Surrogate-model predictions for real and hypothetical materials (not simulated directly)

Within ML-r²SCAN+rVV10 with HSE06 band edges, BiOCl monolayer/WSi₂(110) (remark: this method failed a lab check) is found to have an n-type SBH of -0.42 eV.

triclinic Cu₈HgO₁₆Sr₇ (P1̄) was studied in ML-r²SCAN+U, where its incompressibility equals 110 GPa.

Ba4CdRe2O12 (Amm2) was studied in ML-r²SCAN+U and HSE06, where its static k value equals 25.0.

triclinic KO₂₇PaPd₉Sn₃ (P1̄) was studied in ML-rev-vdW-DF2, where its estimated Eg equals 0.87 eV.

monoclinic Ba₂O₆SbTl (C2/m) was studied in ML-DFT-HSE06, where its estimated Eg equals 1.60 eV.

Within ML-DFT-r2SCAN, MgFe6Nb4 (P-6m2) is found to have a heat of formation of 0.10 eV atom⁻¹.

a film of CuZn on AlN(0001̄) was studied in ML-DFT-r2SCAN, where its interfacial energy γ equals 1.86 J/m2.

Within ML-DFT-r2SCAN, the (010) surface of AlO(NO3) (Pca21) (from the bulk band edges) is found to have an ionization potential of 8.81 eV.

monoclinic HgO₈TeV₂ (P2₁/c) was studied in ML-DFT-r2SCAN, where its shear modulus equals 15.8 GPa.

Within ML-DFT-r2SCAN, monoclinic GdKO₁₂P₄ (C2/c) is found to have a heat of formation of -2.67 eV atom⁻¹.

crystalline AlCr on a-ZrO₂, interfacial oxygen 7 nm⁻² was studied in ML-DFT-r2SCAN (remark: a learned potential made the glass), where its unrelaxed work of adhesion equals 2.95 J/m2.

amorphous Ge–As–S (34 at.% Ge, 58 at.% As and 8 at.% S) was studied in ML-r²SCAN+D3 (remark: a learned potential made the glass), where its estimated Eg excluding tail states equals 1.27 eV.

Within an ML model of a dielectric-dependent hybrid + spin-orbit coupling, the Ba₀.₅Pb₀.₅HfO₃–BaZr₀.₅Sn₀.₅O₃ heterointerface, coherently strained to (001)-oriented LaSc₀.₅In₀.₅O₃ (remark: this method failed a lab check) is found to have a valence band offset (Ba₀.₅Pb₀.₅HfO₃ relative to BaZr₀.₅Sn₀.₅O₃) of 0.92 eV.

amorphous ZrNbHfOx (Zr:Nb:Hf = 67:27:6) was studied in ML-DFT-r2SCAN (remark: a learned potential made the glass), where its static relative permittivity εr equals 23.7.

As_S in monoclinic ordered Cs₁.₅Na₀.₅S (P2₁/m) (in the growth that favours it most) was studied in ML-r²SCAN+rVV10 with HSE06 band edges (remark: further charges may be stable), where its formation energy with the Fermi level at midgap equals 0.83 eV.

Within ML-DFT-r2SCAN, cubic GeMgNi (F4̄3m) is found to have a bulk resistivity at room temperature of 9.5 μΩ-cm.

The (100) surface of CaFeO3 (Pm-3m) was studied in ML-RPBE, where its O adsorption energy (RPBE) equals 2.37 eV.

monoclinic CdClO₂Sc (P2₁/m) was studied in ML-r²SCAN and r²SCAN+rVV10, where its static k value equals 12.3.

CrAmTeO6 (P-31c) was studied in ML-DFT-HSE06, where its electronic part of the relative permittivity (εel) equals 4.16.

Ni(001) on SnO(001) (litharge structure) was studied in ML-r²SCAN+rVV10 (remark: this method failed a lab check), where its interfacial work of separation equals 1.93 J/m2.

Within ML-DFT-r2SCAN, amorphous ZnGeInGaOx (Zn:Ge:In:Ga = 64:22:8:6) (remark: a learned potential made the glass) is found to have a static relative permittivity εr of 11.9.

Within ML-r²SCAN+rVV10, a (0 1 0)-oriented monoclinic Bi₂HfPdSe₆ surface (P2₁) (from the bulk band edges) is found to have an ionization potential of 5.43 eV.

Within ML-DFT-HSE06, monoclinic Ba₂Ir₃O₁₂Ru (C2) is found to have an estimated Eg of 0.27 eV.

a (0 0 1)-oriented orthorhombic NiSiW surface (Pnma) was studied in ML-DFT-r2SCAN, where its electron work function equals 4.62 eV.